monoclinic Pd2Zr3Ga2 intermetallic (#12) by ML-r²SCAN → optical absorption per unit volume of a small spherical particle in water between 400 and 700 nm 16.0 μm²/μm³
orthorhombic KAlBi intermetallic (#71) by ML-r²SCAN → phonon free energy at 200 K -14.3 meV atom⁻¹
triclinic C14H14O2Tc2 (#2) by ML-r2SCAN with spin–orbit coupling → spin-splitting parameter α of the conduction band 0.0000 eV Å
Sc2NiIn8 (P4/mmm) by ML-r²SCAN → ν 0.330
hexagonal strontium gallium nitride (Sr3GaN3) (#176), S at the N position (S_N) by ML-HSE06 (remark: further charges may be stable) → donor ionization energy (+/0) 0.04 eV
orthorhombic barium vanadium nitride (Ba2VN3) (#64), S at the N position (S_N), at the defect's most favorable μ limit by ML-r2SCAN with HSE06 band edges (remark: further charges may be stable) → formation energy (charge 0, Fermi level at VBM) 2.10 eV
triclinic Be3Cs3H12NaRb2 (#1) by ML-r2SCAN shifted to the HSE06 gap → optical anisotropy Δn (589 nm) 0.0107
orthorhombic magnesium silver mercury sulfide (Mg3Ag3HgS10) (#29) by ML-r2SCAN+rVV10 → phonon free energy at 298 K -16 meV atom⁻¹
trigonal palladium dinitride (PdN2) (#152) by ML-r²SCAN → C44 33.6 GPa
orthorhombic AsCa2N3 (001) (#64), from the bulk band edges by ML-HSE06 → electron affinity χ 1.60 eV
tetragonal CaRh4Mg6 intermetallic (#121) by ML-r²SCAN → C33 123 GPa
La8Al (I4/mmm) by ML-r²SCAN → shear wave velocity 1.53 km s⁻¹
monoclinic As2GaGe (#8) by ML-r²SCAN → predicted direct band gap 0.75 eV
ZrNi2Pd (I-4m2) by ML-r²SCAN → optical absorption per unit volume of a small spherical particle in water between 700 and 1350 nm 3.33 μm²/μm³
tetragonal copper gallium tin selenide (CuGaSnSe4) (#82) by ML-r²SCAN → logarithmic derivative of the magnetic moment with respect to volume 0.38
tetragonal barium gold gallium selenide (BaAuGaSe3) (#103) by ML-r²SCAN → m_h* (∥ c) 1.01 m0
trigonal Cl6NaTeTl (#149) by ML-r2SCAN+rVV10 shifted to the HSE06 gap → predicted absorption threshold measured from the band-gap energy 0.103 eV
hexagonal C2Hf4PSb (#187) by ML-r²SCAN → wavelength at the reflectance minimum 400 nm
tetragonal barium iron aluminum silicide (BaFeAlSi2) (#119) by ML-r²SCAN → maximum Drude plasma frequency 1.87 eV
tetragonal Bi4La2O8Te (#123) by ML-r2SCAN+rVV10 → predicted direct band gap 0.75 eV
cubic cesium thorium iodide (Cs2ThI6) (#225) by ML-r2SCAN+rVV10 shifted to the HSE06 gap → long-wavelength refractive index 1.96
orthorhombic Ga3LuO10PTl3 (#63) by ML-r2SCAN shifted to the HSE06 gap with spin–orbit coupling → V_d 21.1
Cu6TaVSe8 (P-4m2) by ML-r²SCAN → total infrared intensity 350 km/mol
Ag5SeS4 (P-3m1) by ML-r2SCAN+rVV10 → cohesive energy per atom with spin-orbit coupling (SOC) 3.05 eV atom⁻¹
trigonal beryllium manganese oxide (BeMnO2) (#156) by ML-r2SCAN and PBEsol+U → maximum k_t² 4.60 %
rhombohedral C4O12SrZn3 (#155) by ML-r²SCAN → Θ_D 428 K
tetragonal Ba2OTe (#129) by ML-r²SCAN → highest polar longitudinal optical phonon frequency 406 1/cm
MoSbOF9 (P21/c) by ML-r2SCAN+rVV10 shifted to the HSE06 gap → V_d 45.1
triclinic Co2NiO8P2 (#2) by ML-r2SCAN+U and HSE06 → below-gap reflectance 0.075
orthorhombic thallium iron nickel fluoride (Tl3Fe2Ni6F19) (#65) by ML-r2SCAN+U shifted to the HSE06 gap → long-wavelength refractive index 1.66
trigonal calcium aluminum zinc sulfide (Ca6Al2Zn3S11) (#164) by ML-r²SCAN → phonon cutoff frequency 474 1/cm
Cd2Ta2O7 (P-421m), at 300 K by ML-r²SCAN → 90% thermal conductivity accumulation frequency 328 1/cm